All values below are estimates from a machine-learned model of what the named method would give, not calculations or measurements. Some random noise has been added.

Based on ML-HSE06, the binding energy (energy released when two neutral defects form a neutral pair) for Ge with an extra Al atom between lattice sites sitting right next to one Ti atom in place of a host Ge atom is estimated at 1.48 eV.
Note on a vacancy whose nearest neighbours include one C and one Sn in germanium: vacancy-dopant cluster binding energy (amount by which the neutral cluster lies below all its isolated neutral parts) with ML-HSE06 is about 1.20 eV.
We report the ML-HSE06 neutral-pair binding energy for the 1NN complex of a single Ag atom replacing Si with the Ca-on-Si substitution in SiGe (F-43m) as 1.1 eV.
The ML-HSE06 neutral-state binding energy for one H atom in place of a host Si atom and the Al-on-Ge substitution in adjacent positions in the SiGe (F-43m) lattice is 1.14 eV.
Applied to a complex of one vacancy and two Be and two B on adjoining lattice sites in germanium (remark: all defects neutral), ML-HSE06 gives the overall binding energy as 1.45 eV.
The ML-HSE06 value of the trapping energy (energy released when the neutral cluster binds one more neutral interstitial) for the ZnV cluster in Si (Fd-3m) after capturing interstitial Mn is 2.86 eV.
Using ML-HSE06, we find that the trap binding energy (last interstitial only, all species neutral, positive if trapped) for Au at an interstitial site added to a complex of one vacancy and one Ge on adjoining lattice sites in Si is 5.73 eV.
ML-HSE06 puts the total association energy (energy released when the vacancy and all dopants come together, all species neutral) for a cluster of one Te and three Bi substituted next to a vacancy in germanium at 6.72 eV.
The short answer is that the ML-HSE06 neutral binding energy (referenced to the two isolated neutral defects, positive if pairing is favoured) for an extra B atom between lattice sites paired with Mg occupying one Si site at nearest-neighbour distance in SiGe, ordered as zinc blende (the real alloy is random) is 1.9 eV.
